crystal	symmetry	functional	electrical resistivity at 300 K [micro-ohm cm]
CrIn15Ir6Pd3Au4	No. 71	ML-r²SCAN	23.7
Ca2AlC	No. 194	ML-r²SCAN	28.8
Al3Ni3B6Ru2	No. 119	ML-r²SCAN	43.2
Ac3Sb2Se	No. 71	ML-r²SCAN	24.5
Zr3Ta2WN5	No. 8	ML-PBEsol + SOC	33.8
MoPt2	Immm	ML-PBEsol + SOC	16.3
RuRh5B4	No. 12	ML-GGA-PBEsol	13.7
MgPd3	No. 62	ML-r²SCAN	16.3
CsC5	No. 65	ML-GGA-PBEsol	11.0
CaZrSb	No. 129	ML-r²SCAN	30.7
AgSnSbSe3	No. 156	ML-PBEsol + SOC	97
La3HfVN5	No. 191	ML-r²SCAN	80
LiMg3Pb2	No. 224	ML-r²SCAN	37.8
MnTa3S6	No. 182	ML-GGA-PBEsol	77
Ba2Au6InGa	C2/m	ML-PBEsol + SOC	55
PtSc2	No. 225	ML-r²SCAN	67